To the reader: each result here is what a machine-learned model estimates the named functional would give, not a calculation or measurement. Some random noise has been added.

Here the pair dissociation energy (energy needed to split the neutral pair into isolated neutral defects) for the C_Ge substitutional defect and W substituting for Ge on neighbouring sites in SiGe is given by ML-estimated HSE06 as 0.7 eV.
Result for the 1NN complex of the W-on-Ge substitution with one Ba atom in place of a host Ge atom in SiGe, ML-estimated HSE06 level, binding energy (drop in energy from two distant neutral defects to one neutral pair): 1.0 eV.
The pair stabilization energy (energy saved by combining two neutral defects into a neutral complex) for an extra Cu atom between lattice sites in the first coordination shell of interstitial Al in silicon, according to ML-estimated HSE06, is 0.4 eV.
Modelling germanium containing the Te-on-Ge substitution and interstitial Au as nearest neighbours with ML-estimated HSE06, one finds that the defect binding energy (pair and separate parts all uncharged, positive means bound) is 1.12 eV.
Our ML-estimated HSE06 estimate of the binding energy for Ni at an interstitial site as a nearest neighbour of vanadium on a host lattice site in Si (Fd-3m) (remark: all defects neutral) is 2.16 eV.
With ML-estimated HSE06, the pair binding energy (energy of the isolated neutral defects minus that of the neutral pair) for the 1NN complex of Br at a site normally held by Si with Ag occupying one Ge site in SiGe, ordered as zinc blende (the real alloy is random) is about 2.6 eV.
The pair binding energy that ML-estimated HSE06 assigns to a defect pair in SiGe with a single Na interstitial next to Na substituting for Si (remark: all defects neutral) is 2.2 eV.
The ML-estimated HSE06 functional places the neutral-pair binding energy for the Ru_Si substitutional defect immediately neighbouring one Cr atom in an interstitial position in silicon at about 1.7 eV.
